- amorphous Ge₁₄Te₈₆: an ML model of a learned potential volumetric mass density 5.52 g/cm3
- amorphous Ge₂₉S₄₆Sb₁₆Si₉: an ML model of a learned potential volumetric mass density 3.54 g/cm3
- amorphous As₈Ga₁₅Te₇₇: an ML model of a learned potential volumetric mass density 5.49 g/cm3
- amorphous Mg₀.₃₆Al₀.₂₅Sr₀.₂₂Si₀.₁₇O₁.₂₉₅: an ML model of a learned potential volumetric mass density 3.25 g/cm3
- amorphous La44Si42Sc14 oxynitride with 5% N: an ML model of a learned potential volumetric mass density 4.59 g/cm3
- amorphous As₁₀Sb₁₂Se₇₈: an ML model of a learned potential volumetric mass density 4.53 g/cm3
- amorphous As₃₀Ge₂₁S₄₉: an ML model of a learned potential volumetric mass density 3.21 g/cm3
- amorphous As₁₅Sb₁₆Se₆₀Si₉: an ML model of a learned potential volumetric mass density 4.34 g/cm3
- amorphous Si₀.₅₈Ca₀.₁₈Ti₀.₁₅Sr₀.₀₉O₁.₇₃: an ML model of a learned potential volumetric mass density 2.88 g/cm3
- amorphous Sr43La25Si20Y12 oxide: an ML model of a learned potential volumetric mass density 4.67 g/cm3
- amorphous SiAlTiOxNy (Si:Al:Ti = 70:23:7, O:N = 88:12): an ML model of a learned potential volumetric mass density 2.46 g/cm3
- amorphous Si73S27 oxynitride with 6% N: an ML model of a learned potential volumetric mass density 2.45 g/cm3
- amorphous LaSiAlOxNy (La:Si:Al = 53:37:10, O:N = 80:20): an ML model of a learned potential volumetric mass density 4.93 g/cm3
- amorphous La59Al26As15 oxide: an ML model of a learned potential volumetric mass density 5.20 g/cm3
- amorphous Al37Y29Si22Ta12 oxide: an ML model of a learned potential volumetric mass density 4.24 g/cm3
- amorphous Ge33Te11Se56: an ML model of a learned potential volumetric mass density 4.31 g/cm3
- amorphous SiTaYScOxNy (Si:Ta:Y:Sc = 52:26:20:2, O:N = 60:40): an ML model of a learned potential volumetric mass density 4.95 g/cm3
- amorphous Si₀.₇₈Ti₀.₂₂O₂: an ML model of a learned potential volumetric mass density 2.39 g/cm3
- amorphous Ga₀.₄₂Al₀.₃Mg₀.₂₈O₁.₃₆: an ML model of a learned potential volumetric mass density 3.51 g/cm3
- amorphous As₁₄Ge₂₆S₆₀: an ML model of a learned potential volumetric mass density 2.83 g/cm3
- amorphous Al₀.₄La₀.₂₂Si₀.₂Y₀.₁₈O₁.₆: an ML model of a learned potential volumetric mass density 4.13 g/cm3
- amorphous SiScOxNy (Si:Sc = 74:26, O:N = 79:21): an ML model of a learned potential volumetric mass density 2.75 g/cm3
- amorphous As₁₇Ge₂₆Se₇Si₂₀Te₃₀: an ML model of a learned potential volumetric mass density 4.61 g/cm3
- amorphous Si₀.₃₉La₀.₃₄Sr₀.₂₇O₁.₅₆: an ML model of a learned potential volumetric mass density 4.51 g/cm3